# Machine-learning estimates for real and hypothetical materials (not first-principles results)

compound  symmetry  functional  remark  highest-frequency Γ mode without LO–TO splitting [cm-1]
triclinic Al1 F12 Mn2 Na5  P1̄, no. 2  ML-r2SCAN+U  without LO-TO splitting  606
trigonal Ag2 Hg1 Sn1 Te4  P3, no. 143  ML-r2SCAN+rVV10  without LO-TO splitting  183
CaSnTe2  R-3m  ML-r2SCAN+rVV10  without LO-TO splitting  184
FeSrF4  P-1  ML-r2SCAN+U  without LO-TO splitting  468
orthorhombic Cr1 S3 Y1  Pnma, no. 62  ML-r2SCAN  without LO-TO splitting  369
orthorhombic Hg3 S1 Se4 Zn2  Imm2, no. 44  ML-r2SCANh  without LO-TO splitting  283
orthorhombic Cu1 F6 Sr2  Cmce, no. 64  ML-r2SCAN  without LO-TO splitting  514
cubic Al2 O7 Ru1 Sr2  P4̄3n, no. 218  ML-r2SCAN  without LO-TO splitting  893
monoclinic Ca2 O7 V2  C2/m, no. 12  ML-PBEsol+U  without LO-TO splitting  938
monoclinic Bi4 Ge1 S7  Cm, no. 8  ML-r2SCAN  without LO-TO splitting  285
orthorhombic O5 Sc1 Sn1 V1  Amm2, no. 38  ML-r2SCAN+U  without LO-TO splitting  762
calciotantite (CaTa₄O₁₁)  -  ML-r2SCAN  without LO-TO splitting  926
rhombohedral Cd1 O2 Sr1  R3̄m, no. 166  ML-r2SCAN  without LO-TO splitting  445
orthorhombic Cr1 Lu2 P7 Sc1 Si2  Pnma, no. 62  ML-r2SCANh  without LO-TO splitting  524
rhombohedral Ba5 F19 Nd3  R3m, no. 160  ML-r2SCAN  without LO-TO splitting  433
monoclinic Al2 Mg1 N4 Ti1  Pc, no. 7  ML-r2SCANh  without LO-TO splitting  806
orthorhombic N2 O14 Pb2 Se2 Zn3  Cmc2₁, no. 36  ML-r2SCAN+rVV10  without LO-TO splitting  1381
NiSi(NdO3)2  R-3  ML-r2SCAN+U  without LO-TO splitting  771
tetragonal Cu1 O6 Sr2 Te1  I4/mmm, no. 139  ML-r2SCAN+U  without LO-TO splitting  748
tetragonal Cu1 F2 Se2 Sr2  P4̄m2, no. 115  ML-r2SCAN  without LO-TO splitting  309
monoclinic In3 Sb1 Se6  Cc, no. 9  ML-r2SCAN+rVV10  without LO-TO splitting  232
HoBO3  Imma  ML-PBE0  without LO-TO splitting  1335
La6Mg3NbCu3S16  P63/mmc  ML-r2SCAN  without LO-TO splitting  401
trigonal Be12 Ge3 La3 Rh2 Ta1  P31m, no. 157  ML-r2SCAN  without LO-TO splitting  624